A fitted model's guesses for real and hypothetical materials:

* Sr2In2O5 (Ima2), substitutional Cl impurity at the O site (Cl(O)): ML-r2SCAN with HSE06 band edges (remark: further charges may be stable) (+/0) charge transition level above the VBM 2.26 eV
* Rb2GaF6 (Fm-3m): ML-DFT-HSE06 estimated band gap Eg 0.00 eV